1. interface of Al0.625Ga0.375As0.875P0.125 with Al0.75Ga0.25As0.75Sb0.25, coherently strained to (001)-oriented GaAs: ML-HSE06 + SOC predicted band gap of Al0.75Ga0.25As0.75Sb0.25 1.4 eV
2. Ge0.9375Sn0.0625/Si0.9375Sn0.0625 on Si0.03Ge0.97(001): ML-HSE06 + SOC predicted band gap of Si0.9375Sn0.0625 0.56 eV
3. Si0.34375Ge0.65625/In0.3125Ga0.6875P on GaAs(001): ML-HSE06 + SOC predicted band gap of In0.3125Ga0.6875P 1.9 eV
4. interface of Ga0.375In0.625As with Ga0.8125In0.1875As, coherently strained to (001)-oriented GaAs: ML-HSE06 + SOC predicted band gap of In0.1875Ga0.8125As 1.0 eV
5. interface of Ga0.625In0.375As with Al0.1875In0.8125As, coherently strained to (001)-oriented In0.5Al0.5P: ML-HSE06 + SOC predicted band gap of In0.8125Al0.1875As 0.8 eV
6. interface of Ga0.25Al0.75As with Ga0.875In0.125P, coherently strained to (110)-oriented Al0.9375Ga0.0625P: ML-HSE06 + SOC predicted band gap of In0.125Ga0.875P 2.1 eV
7. interface of Al0.125Ga0.875As0.625P0.375 with GaAs, coherently strained to (001)-oriented InP: ML-HSE06 + SOC predicted band gap of GaAs 0.7 eV
8. interface of Ga0.8125In0.1875P with Sn, coherently strained to (001)-oriented Ge: ML-HSE06 + SOC predicted band gap of Sn 0.44 eV
9. interface of GaSb0.6875As0.3125 with Mg0.0625Zn0.9375Se, coherently strained to (110)-oriented InP: ML-HSE06 + SOC predicted band gap of Zn0.9375Mg0.0625Se 1.9 eV
10. interface of AlSb with AlSb0.875As0.125, coherently strained to (110)-oriented InAs: ML-HSE06 + SOC predicted band gap of AlAs0.125Sb0.875 1.5 eV
11. In0.1875Al0.125Ga0.6875As/Al0.875Ga0.125As0.5625P0.4375 on GaAs(110): ML-HSE06 + SOC predicted band gap of Al0.875Ga0.125As0.5625P0.4375 2.0 eV
12. interface of CdS with In0.5Al0.5As0.4375P0.5625, coherently strained to (110)-oriented Hg0.1875Mg0.8125S: ML-HSE06 + SOC predicted band gap of In0.5Al0.5As0.4375P0.5625 2.0 eV
13. interface of Al0.25Ga0.75As0.0625Sb0.9375 with GaSb, coherently strained to (001)-oriented InP: ML-HSE06 + SOC predicted band gap of GaSb 0.7 eV
14. interface of Ga0.9375In0.0625N with Zn0.9375Cd0.0625O, coherently strained to (0001)-oriented ZnO: ML-HSE06 + SOC predicted band gap of Cd0.0625Zn0.9375O 2.3 eV
15. interface of S0.09375Si0.90625 with GaSb0.6875As0.3125, coherently strained to (001)-oriented Zn0.375Cd0.25Mg0.375Se: ML-HSE06 + SOC predicted band gap of GaAs0.3125Sb0.6875 0.6 eV
16. interface of In0.875Al0.125As0.875P0.125 with In0.75Al0.25As0.4375P0.5625, coherently strained to (110)-oriented GaSb: ML-HSE06 + SOC predicted band gap of In0.75Al0.25As0.4375P0.5625 0.8 eV
17. In0.125Al0.3125Ga0.5625P/GaAs on GaAs(001): ML-HSE06 + SOC predicted band gap of GaAs 1.3 eV
18. Al0.9375Ga0.0625As/In0.1875Al0.8125As0.625P0.375 on GaAs(110): ML-HSE06 + SOC predicted band gap of In0.1875Al0.8125As0.625P0.375 2.0 eV
19. interface of AlSb0.0625As0.9375 with Al0.625Ga0.375As0.8125Sb0.1875, coherently strained to (001)-oriented In0.125Al0.875As: ML-HSE06 + SOC predicted band gap of Al0.625Ga0.375As0.8125Sb0.1875 1.7 eV
20. interface of Mg0.8125Cd0.1875S with Ga0.4375In0.5625As, coherently strained to (110)-oriented GaAs0.25P0.75: ML-HSE06 + SOC predicted band gap of In0.5625Ga0.4375As 0.61 eV
21. interface of Hg0.0625Cd0.9375S0.75Te0.25 with Hg0.1875Zn0.4375Mg0.375S0.0625Se0.5Te0.4375, coherently strained to (001)-oriented InP: ML-HSE06 + SOC predicted band gap of Hg0.1875Zn0.4375Mg0.375S0.0625Se0.5Te0.4375 1.6 eV
22. interface of Ge0.6875Si0.3125 with Ge0.40625Si0.59375, coherently strained to (001)-oriented Si0.25Ge0.75: ML-HSE06 + SOC predicted band gap of Si0.59375Ge0.40625 0.8 eV
23. interface of Ga0.9375In0.0625Sb with Al0.4375In0.5625As, coherently strained to (001)-oriented Si: ML-HSE06 + SOC predicted band gap of In0.5625Al0.4375As 1.0 eV
24. interface of Mg0.875Zn0.125Se with Al0.3125In0.6875P, coherently strained to (001)-oriented GaAs: ML-HSE06 + SOC predicted band gap of In0.6875Al0.3125P 2.1 eV
25. interface of InP0.5As0.5 with In0.4375Al0.5625As0.5P0.5, coherently strained to (001)-oriented GaSb: ML-HSE06 + SOC predicted band gap of In0.4375Al0.5625As0.5P0.5 1.2 eV
26. interface of Ga0.125In0.875As with In0.6875Al0.125Ga0.1875As, coherently strained to (001)-oriented InP: ML-HSE06 + SOC predicted band gap of In0.6875Al0.125Ga0.1875As 0.7 eV
27. interface of Ge0.4375Si0.5625 with Ge0.40625Si0.59375, coherently strained to (001)-oriented Si0.5Ge0.5: ML-HSE06 + SOC predicted band gap of Si0.59375Ge0.40625 0.9 eV
28. interface of GaSb0.1875As0.8125 with Si, coherently strained to (001)-oriented GaAs: ML-HSE06 + SOC predicted band gap of Si 0.7 eV
29. interface of Ga0.125Al0.875As with Cd0.5Zn0.5Se, coherently strained to (001)-oriented InP: ML-HSE06 + SOC predicted band gap of Zn0.5Cd0.5Se 1.7 eV
30. interface of Ge with Ge0.46875Si0.53125, coherently strained to (001)-oriented Si0.875Ge0.125: ML-HSE06 + SOC predicted band gap of Si0.53125Ge0.46875 0.9 eV
31. ZnTe/In0.3125Ga0.6875P on GaAs(001): ML-HSE06 + SOC predicted band gap of In0.3125Ga0.6875P 2.0 eV
32. InAs/In0.4375Ga0.5625As0.0625Sb0.9375 on In0.625Al0.375As(001): ML-HSE06 + SOC predicted band gap of In0.4375Ga0.5625As0.0625Sb0.9375 0.31 eV